Compound  Space group  System  Theory  Remark  Result
Rb$_2$PdBr$_4$ (rubidium tetrabromopalladate(II))  P4/mmm  (100) surface, from the bulk band edges  ML-HSE06 hybrid DFT  -  valence band maximum below the vacuum level 5.52 eV
RbCa$_{24}$Zr$_4$BiS$_3$O$_{32}$  P$\bar{1}$  -  ML-HSE06 hybrid DFT  -  heat of formation -2.88 eV atom⁻¹
Cd4InHgAsS5  Pca21  neutral S vacancy, S-rich  ML-r2SCAN+rVV10  -  defect formation energy 2.05 eV
R-3m CuAlO2(01-12) on Pm-3m RbAu(100), fit 2  -  -  ML-r2SCAN+rVV10 with HSE06 band edges  -  valence band offset E$_v$(film) − E$_v$(substrate) -1.05 eV
In$_{0.75}$Ga$_{0.25}$As$_{0.8125}$Sb$_{0.1875}$/In$_x$Al$_{1-x}$As (x = 0.4375) heterojunction on a (001) InAs substrate  -  -  ML-HSE06 + spin-orbit coupling  this method failed a lab check  valence band offset E$_v$(first layer) − E$_v$(second layer) 0.30 eV
In$_x$Ga$_{1-x}$As (x = 0.1875)/Zn$_{0.4375}$Cd$_{0.4375}$Mg$_{0.125}$Se heterojunction on a (001) GaAs substrate  -  -  ML-HSE06 + spin-orbit coupling  this method failed a lab check  valence band offset E$_v$(first layer) − E$_v$(second layer) 0.93 eV
La$_{11}$Co$_4$In$_9$  P2/m  -  ML-r2SCAN meta-GGA  -  heat of formation -0.44 eV atom⁻¹
tetragonal Zn$_3$P$_2$ (100)/cubic FeCo (110), coincidence cell 2  -  -  ML-r2SCAN+rVV10  this method failed a lab check  separation work 2.79 J/m2
KTlSn3Br5Cl3  C2  -  ML-r2SCAN+rVV10  -  average electron effective mass 0.63 m_0
BrF$_5$ (bromine(V) fluoride)  Cmc2$_1$  (110) surface  ML-r2SCAN+rVV10  -  valence band maximum below the vacuum level 9.55 eV
monolayer SnS2 on VN(100)  -  -  ML-r2SCAN+rVV10 with HSE06 band edges  this method failed a lab check  Schottky barrier height for electrons 0.14 eV
BaAg$_2$Np$_2$S$_7$  I4/mmm  -  ML-r2SCAN+rVV10  -  ħω_p 1.57 eV
TaIr4Ni  F-43m  -  ML-r2SCAN meta-GGA  -  ħω_p 3.70 eV
Hf$_{14}$Mo$_{10}$N$_4$O$_{35}$  F$\bar{4}$3m  -  ML-r2SCAN meta-GGA  -  heat of formation -2.79 eV atom⁻¹
Ca3Si2As4  P21/c  (10-1) surface, from the bulk band edges  ML-HSE06 hybrid DFT  -  valence band maximum below the vacuum level 4.46 eV
amorphous silicon niobium lanthanum oxide (Nb/(Si+Nb+La) = 0.35, La/(Si+Nb+La) = 0.22)  -  -  ML-r2SCAN+rVV10  a learned potential made the glass  E$_{form}$ -3.10 eV atom⁻¹